Estimates, from a fitted model

compound | ML-estimated band gap [eV]
K₅NaSbAs = 0.90
ReBr₄P₂ = 2.38
Rb₀.₀₅Na₀.₉₅SbTe₂ = 0.56
RbInSi2Se6 = 2.35
Li₀.₅Zn₀.₂₅Ge₁.₇₅Ga₀.₅N₃ = 3.45
Ba₃F₃BiS₃ = 1.92
Zn₃Se₃O₁₀ = 4.75
La₃Ge₂Cl₃O₇ = 5.25
Ba2NiW0.92S0.08O6 = 3.18
Sm₃Au(SO)₃ = 1.81
ZnAsCu2H7O9 = 3.12
Al0.64In0.13Ga0.2254Co0.0046N = 3.95
Ti0.91Cr0.09O2 = 2.98
Si₀.₈₆Ti₀.₁₄S₃ = 2.00
Li₃Zn₆As₅ = 1.18
CdAsS3 = 2.38
RbTm₃S₅ = 2.66
NaSbP2O6 (P21) = 4.05
Ba₃.₈Cu₀.₂Ga₄SnSe₁₂ = 1.99
P₅Ru₂ = 0.87
Na₂MnTeO₆ = 2.02
K₂GeSe₃ = 2.28
Tl₂PtBr₄ = 1.67
Bi₃B₀.₀₃Al₀.₉₇TeO₉ = 3.00